Estimates for ideal, clean interfaces

Task: estimate the surrogate r2SCAN+rVV10 result for Immm V3B4(001) on I4/mcm SrS2(112) (remark: this method failed a lab check: work of separation).
Answer: work of separation W_sep 3.06 J/m²

Task: estimate the surrogate r2SCAN+rVV10 result for cubic TiIr3 (100)/cubic HoTl (111).
Answer: work of separation W_sep 3.91 J/m²

Task: estimate the surrogate r2SCAN+rVV10 result for orthorhombic RuAs2 (010)/half-Heusler TmNiSb (110).
Answer: work of separation W_sep 1.92 J/m²

Q: What does surrogate r2SCAN+rVV10 give for orthorhombic LaLuO3 (100)/monoclinic SrBiO3 (010)?
A: The work of separation W_sep is 2.25 J/m².